Surrogate-model predictions

crystal, theory, remark, result
Na(110) deposited on rock salt-type HfC(001), ML-predicted r2SCAN+rVV10, "this method has passed no lab check, and failed one on pairs that react", interfacial cleavage energy 1.07 J m-2
Cu3Au(111) on NaCl(110) (rock salt structure), ML-predicted r2SCAN+rVV10, this method failed a lab check: a work of adhesion's change between two substrates, interfacial cleavage energy 0.57 J m-2
CoAl2O4(100) grown on Na3OCl(100), ML-predicted r2SCAN+rVV10, -, work of separation (WoS) 1.99 J m-2
bcc W(110) grown on B6As(01-12), ML-predicted r2SCAN+rVV10, this method failed a lab check: work of separation, work of separation (WoS) 3.93 J m-2
P63/mmc Pt2Si3(0001) on Pnma PdSi(011), ML-predicted r2SCAN+rVV10, -, work of separation (WoS) 2.43 J m-2
Mg(0001) deposited on berlinite-type GaPO4(01−12), ML-predicted r2SCAN+rVV10, this method failed a lab check: a work of adhesion's change between two substrates, interfacial cleavage energy 1.52 J m-2
Au(100) grown on monoclinic MoO2(100), ML-predicted r2SCAN+rVV10, -, work of separation (WoS) 1.14 J m-2
AuZn(110) grown on Mg(0001), ML-predicted r2SCAN+rVV10, -, work of separation (WoS) 2.09 J m-2
Th(111) grown on PbO(100), ML-predicted r2SCAN+rVV10, this method failed a lab check: work of separation, work of separation (WoS) 0.76 J m-2
Pd3Sn(100) grown on OsP2(101), ML-predicted r2SCAN+rVV10, this method failed a lab check: work of separation, work of separation (WoS) 3.12 J m-2
Pbcn W2C(101) on P4/mmm MnPd(110), ML-predicted r2SCAN+rVV10, -, work of separation (WoS) 3.62 J m-2
Nb3Si(110) grown on AlAsO4(01-12), ML-predicted r2SCAN+rVV10, this method failed a lab check: work of separation, work of separation (WoS) 3.39 J m-2
AlSb(100) grown on MgF2(100), ML-predicted r2SCAN+rVV10, -, work of separation (WoS) 0.38 J m-2
NbP(101) grown on Na(100), ML-predicted r2SCAN+rVV10, -, work of separation (WoS) 1.69 J m-2
Pm-3m NdHg(110) on R-3c Ni3C(10-14), ML-predicted r2SCAN+rVV10, -, work of separation (WoS) 3.25 J m-2
Ru2B3(10-12) grown on Ni3Si(110), ML-predicted r2SCAN+rVV10, -, work of separation (WoS) 4.76 J m-2
CsBr(110) grown on Gd3NbO7(100), ML-predicted r2SCAN+rVV10, -, work of separation (WoS) 0.86 J m-2
Pm-3m ScPt(110) on P21/c Ca3WO6(10-1), ML-predicted r2SCAN+rVV10, this method failed a lab check: work of separation, work of separation (WoS) 2.08 J m-2
Sb(0001) on LaInO3(010) (orthorhombic perovskite structure), ML-predicted r2SCAN+rVV10, this method failed a lab check: a work of adhesion's change between two substrates, interfacial cleavage energy 1.16 J m-2
TaB(010) grown on TbAs(100), ML-predicted r2SCAN+rVV10, -, work of separation (WoS) 2.7 J m-2
Re(10-11) grown on PaIr3(100), ML-predicted r2SCAN+rVV10, -, work of separation (WoS) 5.9 J m-2
Cu3Sn(100) grown on SrPd2(111), ML-predicted r2SCAN+rVV10, -, work of separation (WoS) 2.06 J m-2
Ag2F(10-10) grown on Rh2P(110), ML-predicted r2SCAN+rVV10, -, work of separation (WoS) 1.73 J m-2
P6/mmm HfB2(11-20) on P4/nmm LaSF(101), ML-predicted r2SCAN+rVV10, this method failed a lab check: work of separation, work of separation (WoS) 1.73 J m-2